Estimated by a model fitted to DFT

Calculations on a single N interstitial immediately neighbouring a single Te atom replacing N in wurtzite AlN (P63mc) with surrogate HSE06 (remark: shallow levels aren't counted) yield a thermodynamic charge transition level (0/-2) from the valence band of 4.4 eV. With surrogate HSE06, we obtain for the Ag_Zn-Lu_Zn complex in B4 ZnO (remark: shallow levels aren't counted) a +1/0 level, VBM-referenced of 0.73 eV. Calculations on the nearest-neighbour configuration of a single B vacancy and Hf on the B sublattice in h-BN with ML-HSE06 (remark: shallow levels aren't counted) yield a ε(-1/-2) above the valence band maximum of 4.27 eV. With ML-estimated HSE06, we obtain for substitutional C on the Hf site next to In on the Hf sublattice in monoclinic HfO2 (remark: shallow levels aren't counted) a location of ε(+1/0) above the valence band edge of 0.78 eV. With estimated HSE06, we obtain for the Lu_Si-Re_Si pair in α-quartz SiO2 (P3221) (remark: shallow levels aren't counted) a location of ε(+1/0) above the valence band edge of 2.47 eV. With estimated HSE06, we obtain for the first-neighbour pair formed by Ga on the O sublattice and substitutional Sr on the Si site in orthorhombic Si2N2O (remark: shallow levels aren't counted) a ε(+3/+2) referenced to the valence band edge of 0.72 eV. Calculations on gallium in place of one oxygen atom paired with the indium vacancy in c-In2O3 with ML-HSE06 (remark: shallow levels aren't counted) yield a (+1/0) level measured from the valence band maximum of 2.48 eV. Calculations on Be substituting for Ga paired with K on the Ga site in zinc-blende GaAs (F-43m) with ML-predicted HSE06 (remark: shallow levels aren't counted) yield a -1/-2 ionization level above the VBM of 0.71 eV. Calculations on the Al_C-Ti_C complex in C (Fd-3m) with ML-HSE06 (remark: shallow levels aren't counted) yield a +1/0 thermodynamic level (from VBM) of 1.48 eV. Calculations on N on O's site next to W on Zr's site in monoclinic ZrO2 with surrogate HSE06 (remark: shallow levels aren't counted) yield a transition level above valence band (+1/0) of 3.46 eV. Calculations on the Mo_Ga-Si_Ga complex in β-Ga2O3 with ML-predicted HSE06 (remark: shallow levels aren't counted) yield a transition level above valence band (+3/+2) of 1.78 eV. Calculations on the O vacancy with the O monovacancy as its nearest neighbour in hafnon, HfSiO4 with ML-estimated HSE06 (remark: shallow levels aren't counted) yield a transition level above valence band (+4/+2) of 3.04 eV. Calculations on the In_Si-V_N complex in β-Si3N4 with ML-predicted HSE06 (remark: shallow levels aren't counted) yield a -2/-3 charge-state transition energy above the VBM of 5.76 eV. Calculations on the V_Hf-V_Zr pair in HfZrO4 (Pc) (an ordered alloy) with estimated HSE06 (remark: shallow levels aren't counted) yield a thermodynamic charge transition level (-2/-3) from the valence band of 2 eV. Calculations on the 1NN complex of one C atom in place of a host La atom with O occupying one La site in A-type La2O3 with ML-HSE06 (remark: shallow levels aren't counted) yield a (+3/+2) level measured from the valence band maximum of 0.87 eV. With surrogate HSE06, we obtain for the nearest-neighbour pair of the Be_Al substitutional defect and the Mg-on-Al substitution in θ-Al2O3 (remark: shallow levels aren't counted) a transition level above valence band (+1/0) of 0.33 eV.